Estimated by a model fitted to DFT

tetragonal KrF2 (112) grown on hexagonal MoSe2 (0001) by estimated r2SCAN+rVV10 -> work of separation 0.26 J/m²
P63/mmc Dy(10-10) on P42/mnm TaO2(110) by estimated r2SCAN+rVV10 -> work of separation 3.21 J/m²
F-43m BAs(110) on Fm-3m Rb2S(110) by estimated r2SCAN+rVV10 -> work of separation 0.38 J/m²
Im-3m Ta(110) on Pm-3m MgAg(110) by estimated r2SCAN+rVV10 -> work of separation 3.29 J/m²
Pd (001) on top of Al-terminated Ti2AlC (0001) by estimated r2SCAN+rVV10 (remark: this method has passed no lab check, and failed one on pairs that react) -> work of separation 5.14 J/m²
zircon-type HfSiO4 (110) grown on orthorhombic AlGaN2 (100) [wurtzite (11-20)] by estimated r2SCAN+rVV10 -> work of separation 1.21 J/m²
rosiaite-type PbSb2O6 (10-12) grown on tetragonal CaHCl (001) by estimated r2SCAN+rVV10 -> work of separation 0.65 J/m²
rhombohedral MgPSe3 (0001) grown on rhombohedral CsICl2 (01-12) by estimated r2SCAN+rVV10 -> work of separation 0.16 J/m²
orthorhombic SrSn (010) grown on cubic ZnSe (110) by estimated r2SCAN+rVV10 (remark: this method failed a lab check: work of separation) -> work of separation 0.64 J/m²
cubic HfC (100) grown on hexagonal ZnO (10-10) by estimated r2SCAN+rVV10 (remark: this method failed a lab check: work of separation) -> work of separation 1.63 J/m²
hexagonal WB2 (0001) grown on hexagonal Na3Sb (0001) by estimated r2SCAN+rVV10 (remark: this method failed a lab check: work of separation) -> work of separation 1.42 J/m²
fcc Au (110) grown on rhombohedral KYS2 (0001) by estimated r2SCAN+rVV10 (remark: this method failed a lab check: work of separation) -> work of separation 0.43 J/m²
tetragonal TiSb2 (110) grown on cubic Co2MnGa (110) by estimated r2SCAN+rVV10 -> work of separation 2.62 J/m²
cubic Fe (110) grown on tetragonal Co2B (101) by estimated r2SCAN+rVV10 -> work of separation 4.28 J/m²
marcasite-type CuSe2 (101) grown on orthorhombic V2B3 (010) by estimated r2SCAN+rVV10 -> work of separation 3.65 J/m²
cubic HfO2 (110) grown on orthorhombic V2MoO8 (010) by estimated r2SCAN+rVV10 -> work of separation 1.8 J/m²
tetragonal InBi (102) grown on orthorhombic TiSi (110) by estimated r2SCAN+rVV10 -> work of separation 1.29 J/m²
Fddd TiGe2(001) on Pnma LaBO3(100) by estimated r2SCAN+rVV10 (remark: this method failed a lab check: work of separation) -> work of separation 1.27 J/m²
bcc Cs (100) grown on L12 CuAu3 (100) by estimated r2SCAN+rVV10 -> work of separation 1.3 J/m²
Fm-3m Th(100) on P-3m1 HfTe2(0001) by estimated r2SCAN+rVV10 -> work of separation 1.55 J/m²
Al3Sc(111) on HfSi2(101) (C49 structure) by estimated r2SCAN+rVV10 (remark: this method has passed no lab check, and failed one on pairs that react) -> work of separation 2.29 J/m²
Fm-3m Pd(100) on I4/mcm Mo5Si3(100) by estimated r2SCAN+rVV10 -> work of separation 4.59 J/m²
rhombohedral NiS (10-11) grown on hexagonal Hf (10-11) by estimated r2SCAN+rVV10 -> work of separation 3.95 J/m²
cubic NdSe (100) grown on 6H SiC (10-10) by estimated r2SCAN+rVV10 (remark: this method failed a lab check: work of separation) -> work of separation 2.33 J/m²
Fd-3m LaPt2(111) on Pm-3m RuAl(111) by estimated r2SCAN+rVV10 -> work of separation 3.79 J/m²
rhombohedral MoB2 (10-11) grown on hexagonal Ru (0001) by estimated r2SCAN+rVV10 -> work of separation 5.08 J/m²
P6/mmm SrAg5(0001) on R-3c GaF3(0001) by estimated r2SCAN+rVV10 (remark: this method failed a lab check: work of separation) -> work of separation 2.16 J/m²
tetragonal TiAl3 (001) grown on tetragonal HfH2 (101) by estimated r2SCAN+rVV10 -> work of separation 2.95 J/m²
CsCl-type HoHg (100) grown on monoclinic MgGeO3 (110) by estimated r2SCAN+rVV10 (remark: this method failed a lab check: work of separation) -> work of separation 2.37 J/m²
orthorhombic Cr3C2 (101) grown on cubic NiMnSb (100) by estimated r2SCAN+rVV10 -> work of separation 3.61 J/m²
rhombohedral B13C2 (01-15) grown on tetragonal Ba2Nb5O9 (001) by estimated r2SCAN+rVV10 -> work of separation 2.09 J/m²
δ-NbN (100) grown on rhombohedral NaYS2 (10-14) by estimated r2SCAN+rVV10 (remark: this method failed a lab check: work of separation) -> work of separation 0.83 J/m²